compound  space group  theory  result
Bi1 Nb4 Rh1 Sn3 Ti1  P1  ML-r2SCAN  resistivity times mean free path 48 ×10⁻¹⁶ Ω m²
Al1 O3 Si1  P-31m  ML-DD-r²SCANH with spin-orbit coupling  excess of the least direct gap over the band gap by DD-r2SCANH 0.05 eV
Fe3 O8 Pd2 V1  C2/m  ML-r²SCAN+U shifted to the HSE06 gap  onset of direct absorption at 10 per μm 2.0 eV
As2ZrRh4Ge  P4/mmm  ML-r2SCAN  elastic constant (C66) 88 GPa
Ge1 Sc4 Zn3  R-3m  ML-r2SCAN  longitudinal sound speed 5.4 km/s
Ge4 In3 Rh1 Sr2  P-6m2  ML-r2SCAN  interband ε2 (0.75 eV) 35
Ti2WSn2  Cmmm  ML-r2SCAN  cohesive energy with spin-orbit coupling 4.8 eV/atom
Ba4 Cu1 Mn2 O9  P1  ML-r²SCAN+U shifted to the HSE06 gap  birefringence at long wavelengths 0.13